Estimated by a model fitted to DFT

Task: estimate the estimated HSE06 result for substitutional sodium on the germanium sublattice beside fluorine in place of one oxygen atom in hexagonal GeO2.
Answer: energy lowering upon pairing, F_O(+1) + Na_Ge(0) → F_O–Na_Ge(+1) 2.06 eV

Q: What does ML-predicted HSE06 give for Na on the B sublattice paired with Mg occupying one B site at nearest-neighbour distance in BN [F-43m]?
A: The stabilization energy of the pair in Mg_B(-1) + Na_B(0) → Mg_B–Na_B(-1) is 1.21 eV.

Q: What does ML-predicted HSE06 give for a N_O substitution paired with a Nb_Si substitution in α-quartz SiO2?
A: The charge-neutral pair binding energy is 3.11 eV.

Q: What does surrogate HSE06 give for a nearest-neighbor pair of interstitial F and a K_In substitution in bixbyite In2O3 [Ia-3]?
A: The binding energy when E_F lies at the host's own trapped hole's level is 0.87 eV.

Task: estimate the surrogate HSE06 result for a single Hf atom replacing Ga immediately neighbouring a single Hf atom replacing Ga in zinc-blende GaAs.
Answer: binding energy (positive if they attract) (Hf_Ga(+1) + Hf_Ga(+1) + 2 e⁻ → Hf_Ga–Hf_Ga(0)) -0.12 eV

Q: What does estimated HSE06 give for substitutional Fe on the Al site paired with Fe occupying one Al site at nearest-neighbour distance in w-AlN?
A: The binding energy for all-neutral constituents is 0.2 eV.

Q: What does surrogate HSE06 give for an extra, interstitial Cu atom beside a Cr interstitial in diamond cubic Si?
A: The binding energy (positive if they attract) (Cr_i(0) + Cu_i(0) → Cr_i–Cu_i(0)) is 0.66 eV.

Task: estimate the ML-estimated HSE06 result for As replacing a Ge atom paired with a Zn atom occupying a Ge site in germanium.
Answer: binding energy for all-neutral constituents 1.62 eV

Task: estimate the ML-estimated HSE06 result for Bi on Si's site next to O on C's site in 4H-SiC [P63mc].
Answer: binding energy at E_F = the valence band's top -0.92 eV

Q: What does surrogate HSE06 give for the Si_Ga-K_i complex in InGaZnO4 [P2/m] (an ordered alloy)?
A: The pair binding energy (Si_Ga(+1) + K_i(+1) → Si_Ga–K_i(+2)) is -0.24 eV.

Task: estimate the estimated HSE06 result for substitutional In on the Mo site and a single Ga atom replacing Mo on neighbouring sites in bulk 2H-MoS2.
Answer: binding energy (positive if they attract) (Ga_Mo(-1) + In_Mo(-2) → Ga_Mo–In_Mo(-3)) -0.52 eV

Task: estimate the surrogate HSE06 result for the nearest-neighbour configuration of the Cl_i defect and one Na atom in an interstitial position in sphalerite (ZnS).
Answer: charge-neutral pair binding energy 2.94 eV